Output of a DFT surrogate (not simulated directly).

## InNi₃Sc₂ (space group P6₃/mmc)
ML-r2SCAN results
reflectance (650 nm): 60.6 %

## Sc6AlZn4Ni7 (space group Cmcm)
ML-r2SCAN results
reflectance (650 nm): 57.4 %

## InAg₃Ti (space group Cmcm)
ML-r2SCAN results
reflectance (650 nm): 52.9 %

## PbZr₂B₂ (space group Cmmm)
ML-r2SCAN results
reflectance (650 nm): 50.5 %

## Pd₂CaSi₂ (space group I4/mmm)
ML-r2SCAN results
reflectance (650 nm): 68.4 %

## Os₂Mg₃Y₃ (space group C2/m)
ML-r2SCAN results
reflectance (650 nm): 54.1 %

## Ho2Ga2In (space group P4/mbm)
ML-r2SCAN results
reflectance (650 nm): 53.3 %

## Ir₃Ni₂Y₂ (space group C2/m)
ML-r2SCAN results
reflectance (650 nm): 62.4 %

## PtIrCa₆Sr₂ (space group Fm3̄m)
ML-r2SCAN results
reflectance (650 nm): 53.0 %

## Al₈Ga₃Ca₃ (space group Immm)
ML-r2SCAN results
reflectance (650 nm): 62.5 %

## Ga₃InY₄ (space group Pmm2)
ML-r2SCAN results
reflectance (650 nm): 46.8 %

## AlZnNi₂ (space group P4/mmm)
ML-r2SCAN results
reflectance (650 nm): 57.0 %

## PtMnFeTa (space group I4̄m2)
ML-r2SCAN results
reflectance (650 nm): 53.9 %

## GaCaSrGeN (space group P2₁/m)
ML-r2SCAN results
reflectance (650 nm): 36.8 %

## CeSn (space group Fm-3m)
ML-r2SCAN+rVV10 results
reflectance (650 nm): 44.5 %

## Ga₂CrBi₆ (space group P6̄2m)
ML-r2SCAN results
reflectance (650 nm): 67.8 %